{"formula": "ordered Hg₀.₂₅Cd₀.₇₅S", "sg": "Pmn2₁", "xc": "ML-HSE06", "high-frequency relative permittivity": 5.56}
{"formula": "C14H28N2O6", "sg": "P-1", "xc": "ML-r2SCAN", "remark": "without LO-TO splitting", "highest phonon wavenumber at q = 0 (without LO–TO splitting) [1/cm]": 3248}
{"formula": "In0.375Al0.625As0.125P0.875/In0.125Al0.875As0.125P0.875 on GaAs(110)", "xc": "ML-HSE06 with spin–orbit coupling", "remark": "this method failed a lab check", "Ec(In₀.₁₂₅Al₀.₈₇₅As₀.₁₂₅P₀.₈₇₅) - Ec(In₀.₃₇₅Al₀.₆₂₅As₀.₁₂₅P₀.₈₇₅) [eV]": -0.13}
{"formula": "In₃PdMg", "sg": "I4mm", "xc": "ML-r2SCAN", "shear modulus [GPa]": 18.5}
{"formula": "Pt₅Pd₄Ta", "sg": "P4/mmm", "xc": "ML-r2SCAN", "shear modulus [GPa]": 73}
{"formula": "C49-TiSi2 on AlN(0001)", "xc": "ML-r2SCAN with HSE06 band edges", "remark": "this method failed a lab check", "n-type SBH [eV]": 2.62}
{"formula": "CuTeH23C20S3N10", "sg": "Immm", "xc": "ML-r2SCAN+rVV10", "hole eff. mass [m₀]": 7.6}
{"formula": "Mn₂W₅C₇", "sg": "Amm2", "case": "neutral missing C atom, C-rich conditions", "xc": "ML-r2SCAN", "formation energy E_f [eV]": 1.28}
{"formula": "Sn₂Se₂SO", "sg": "C2", "case": "Ag interstitial defect", "xc": "an ML model of the study of a defect (r2SCAN+rVV10, against HSE06's band edges)", "remark": "further charges may be stable", "formation energy of the defect with the Fermi level at mid-gap, under growth conditions that favour it [eV]": 0.06}
{"formula": "glassy Al–La–Si–Zr–O (24.9 at.% Al, 8.2 at.% La, 4.3 at.% Si, 1.6 at.% Zr and 61.2 at.% O)", "xc": "ML-r2SCAN+rVV10", "remark": "a learned potential made the glass", "ρ [g/cm3]": 4.00}
{"formula": "BaF₂", "sg": "Fm-3m", "xc": "ML-r2SCAN", "static dielectric constant": 7.1}
{"formula": "Ca3Pd2Si2", "sg": "Pbcm", "case": "(111) surface", "xc": "ML-r2SCAN", "specific surface energy [J/m²]": 0.97}
{"formula": "Pt₉Al₂Nb₄", "sg": "Cmcm", "xc": "ML-r2SCAN+rVV10, from the Fermi surface", "mean intraband plasma frequency [eV]": 2.70}
{"formula": "Sr3Nb4O12", "sg": "Im-3", "case": "(301) surface", "xc": "ML-r2SCAN", "specific surface energy [J/m²]": 1.37}
{"formula": "Cd₃Rh (001) surface", "sg": "Pmmn", "xc": "ML-r2SCAN", "electron work function [eV]": 4.18}
{"formula": "ordered Mg₀.₅Zn₀.₅S", "sg": "P-42m", "case": "Mg self-interstitial", "xc": "ML-HSE06", "remark": "further charges may be stable", "E(1+/0) - E_VBM [eV]": 3.46}